Machine-learning estimates for possibly hypothetical materials

Na in Al at 550 K was studied in ML-r2SCAN meta-GGA, where its free energy of segregation to grain boundaries equals -0.81 eV.
a-Ge0.25Si0.48Te0.27 was studied in ML-r2SCAN meta-GGA (remark: a learned potential made the glass), where its static dielectric constant equals 17.1.
Within ML-r2SCAN meta-GGA, amorphous Fe57Co16Ta27 (remark: a learned potential made the glass; the modulus is about 15% above a fully relaxed glass's) is found to have a Young's modulus of 157 GPa.
Within ML-r2SCAN+rVV10, amorphous silicon-carbon-hydrogen (59 at.% Si, 34 at.% C and 7 at.% H, mass density 2.672 g cm⁻³) (remark: a learned potential made the glass) is found to have a Young's modulus of 206 GPa.
Within ML-r2SCAN with HSE06's shift, a-Pb0.61Ba0.31Te0.08O1.08 (remark: a learned potential made the glass; this method failed a lab check) is found to have a predicted Tauc gap of 2.59 eV.
Within ML-HSE06 with spin–orbit coupling, the InxGa1−xAs (x = 0.8125)/In0.6875Al0.125Ga0.1875As0.1875P0.8125 interface on In0.0625Ga0.9375As(001) (remark: this method failed a lab check) is found to have an electron barrier from the first layer into the second of 0.58 eV.
Sb2H3N3O9 (space group #2) was studied in ML-r2SCAN meta-GGA, where its hole mass equals 3.8 m_e.
Within ML-PBEsol with spin–orbit coupling, intermetallic Ca3Al4 (space group #71) is found to have a resistivity at 300 K of 37.4 μΩ cm.
Within an ML model of a dielectric-dependent hybrid with spin–orbit coupling, the K0.5Na0.5Ta0.5Sb0.5O3/lead zirconate interface on SrZr0.25Hf0.75O3(001) (remark: this method failed a lab check) is found to have a hole barrier from the first layer into the second of -1.13 eV.
V on Mg's site in MgV2O6 (space group C2/m) was studied in ML-r2SCAN with HSE06 band edges (remark: further charges may be stable), where its transition level above valence band (+1/0) equals 3.10 eV.
Within ML-r2SCAN meta-GGA, a neutral oxygen vacancy in silver molybdenum oxide Ag2MoO4 (space group #148) (O-rich growth conditions) is found to have a formation energy of 3.37 eV.
smirnite (Bi2O5Te) was studied in ML-r2SCAN+D4, where its bulk modulus equals 47.1 GPa.
Within ML-r2SCAN meta-GGA, the (130) surface of intermetallic TiV2Pt (space group #20) is found to have a work function of 4.08 eV.
the a-ZrO2–Ba3Ag interface, interfacial oxygen 2 nm⁻² was studied in ML-r2SCAN meta-GGA (remark: a learned potential made the glass), where its unrelaxed work of separation equals 3.02 J/m².
Hf2CH2 (space group #14) was studied in ML-r2SCAN meta-GGA, where its shear modulus equals 116 GPa.
CaZn2Ge2F7·H2F (space group #41) was studied in ML-r2SCAN meta-GGA, where its static dielectric constant equals 8.6.
Within ML-r2SCAN meta-GGA, crystalline PtZrC2 on amorphous HfO2 (remark: a learned potential made the glass) is found to have a unrelaxed work of separation of 2.00 J/m².
the tungsten copper silicide WCuSi (space group #51) was studied in ML-r2SCAN meta-GGA, where its predicted band gap equals 0.00 eV.
amorphous Ge85Ta15 oxynitride with 35% N was studied in ML-r2SCAN meta-GGA (remark: a learned potential made the glass), where its predicted gap with tail states equals 2.45 eV.
Within ML-HSE06 hybrid DFT, Ag3TiSc8As5Se7 (space group #6) is found to have a predicted band gap of 0.03 eV.
Ba3Sr2Ga2 (space group I4/m) was studied in ML-r2SCAN meta-GGA, where its predicted band gap equals 0.00 eV.
K2LiFeH6 (space group P-3) was studied in ML-r2SCAN, quasi-harmonic to first order, where its mean linear thermal expansion at 300 K by r2SCAN equals 29.8 10⁻⁶/K.
Within ML-r2SCAN meta-GGA, half-Heusler SnCoNb (remark: without LO-TO splitting) is found to have a highest zone-center phonon frequency of 254 cm⁻¹.
LaNi3 on InAlP2(110) was studied in ML-r2SCAN meta-GGA, where its interface energy equals -1.11 J/m².
a-La0.57Ta0.43O1.93 was studied in ML-r2SCAN with HSE06's shift (remark: a learned potential made the glass; this method failed a lab check), where its predicted Tauc gap equals 5.13 eV.
Within an ML model of a dielectric-dependent hybrid with spin–orbit coupling, the NaNbxSb1−xO3 (x = 0.25)/calcium hafnate interface on K0.5Ag0.5Ta0.75Sb0.25O3(001) (remark: this method failed a lab check) is found to have an electron barrier from the first layer into the second of 3.08 eV.
intermetallic Sc2Au8Al (space group #71) was studied in ML-r2SCAN meta-GGA, where its formation energy equals -0.53 eV per atom.
the potassium tantalate/BaxSr1−xTiO3 (x = 0.5) interface on LaInO3(001) was studied in an ML model of a dielectric-dependent hybrid with spin–orbit coupling (remark: this method failed a lab check), where its hole barrier from the first layer into the second equals -0.29 eV.
PdLaSbO (space group #129) was studied in ML-r2SCAN meta-GGA, where its formation energy equals -2.02 eV per atom.
Within ML-r2SCAN meta-GGA, the a-ZrO2–LuSc interface (remark: a learned potential made the glass; this method failed a lab check) is found to have an effective work function of 3.59 eV.
the aluminum protactinium oxide AlPaO4 (space group #13) was studied in ML-DD-r2SCANH, where its predicted band gap equals 5.28 eV.
Zn3AlYCaSeO10 (space group #1) (300 K) was studied in ML-r2SCAN meta-GGA, where its isotopically pure lattice thermal conductivity equals 3.04 W/(m K).